Rough figures, taken from calculations and perturbed at random

approximate HSE06 predicts that silicon in place of one aluminum atom paired with a nitrogen atom at an interstitial site in wurtzite AlN has a binding energy (attraction positive) for Si_Al(+1) + N_i(0) → Si_Al–N_i(+1) of 0.33 eV.

approximate HSE06 gives the F_O-La_Zr complex in monoclinic ZrO2 a binding energy (positive if they attract) (Fermi level at mid-gap) of 0.39 eV.

approximate HSE06 predicts that a single Al atom replacing Si with Ti substituting for Si as its nearest neighbour in 4H-SiC has an energy released by the reaction Al_Si(-1) + Ti_Si(0) → Al_Si–Ti_Si(-1) of 0.32 eV.

approximate HSE06 gives the C_O-Ta_Hf complex in polar orthorhombic HfO2 a complex binding energy for total charge -1 of 1.46 eV.

approximate HSE06 gives a nearest-neighbor pair of Y in place of one Zr atom and F replacing an O atom in Hf0.5Zr0.5O2 in hafnia's polar orthorhombic form, with Hf and Zr in alternate (001) planes a neutral binding energy of 5.46 eV.

approximate HSE06 predicts that the Al_Ga-Mg_Ga complex in beta-Ga2O3 (C2/m) has a binding energy associated with Al_Ga(0) + Mg_Ga(-1) → Al_Ga–Mg_Ga(-1) of 0.19 eV.

approximate HSE06 gives Sn occupying one Ga site as a nearest neighbour of substitutional Zn on the Ga site in wurtzite GaN a binding energy (positive if they attract) (Fermi level at the valence band's top) of -0.06 eV.

approximate HSE06 gives the C-on-Si substitution as a nearest neighbour of the H_i defect in c-Si a E_B (neutral) of 1.36 eV.